Rough figures, taken from calculations and perturbed at random

crystal	symmetry	case	functional	remark	result
tetragonal SrTiO3	-	Ge_i^+4	approximate HSE06	-	rate-limiting migration barrier (in all three dimensions) 1.06 eV
HfSiO4	I41/amd	Ti on Hf's site next to Y on Hf's site	approximate HSE06	-	stabilization energy of the pair in Ti_Hf(-2) + Y_Hf(-1) → Ti_Hf–Y_Hf(-3) -1.14 eV
4H-SiC	-	Si-on-C substitution immediately neighbouring the As_Si substitutional defect	approximate HSE06	As_Si–Si_C can rearrange into a lower defect	association energy for As_Si(+1) + Si_C(0) + 2 e⁻ → As_Si–Si_C(-1) 0.42 eV
wurtzite BeO	-	Be vacancy beside Li on the Be site	approximate HSE06	Li_Be–v_Be(+2) can rearrange into a lower defect; the host may rearrange around Li_Be–v_Be(+2); Li_Be–v_Be can rearrange into a lower defect	binding energy (positive if they attract) (Li_Be(+1) + v_Be(+1) → Li_Be–v_Be(+2)) 0.39 eV
wurtzite GaN	P63mc	extra, interstitial fluorine atom beside carbon at a nitrogen site	approximate HSE06	C_N–F_i can rearrange into a lower defect; F_i can rearrange into a lower defect	association energy for C_N(-1) + F_i(-1) → C_N–F_i(-2) -0.12 eV
Ga2O3	C2/m	N migration by the interstitial mechanism, β-phase, charge +1, unpaired electrons: 2	approximate r2SCAN	If the spin changes on the way, to 0 unpaired electrons, the barrier in r2SCAN could be as low as 1.16 eV, or lower if opposite spins part; If the spin changes on the way, to 0 unpaired electrons, the barrier in HSE06 could be as low as 1.17 eV, or lower if opposite spins part; In r2SCAN, in the smaller cell, this record's own spin lies at only 1.11 eV at the highest saddle of the path with 0 unpaired electrons	rate-limiting migration barrier (along [0 1 0]) 1.32 eV
cubic BN	-	C_B-S_N complex	approximate HSE06	C_B–S_N can rearrange into a lower defect	transition level above valence band (+2/+1) 4.29 eV
SiO2	P3221	Pt on interstitial sites carrying total charge 0, α-quartz	approximate HSE06	-	kinetic barrier to long-range diffusion (along [0 0 1]) 0.39 eV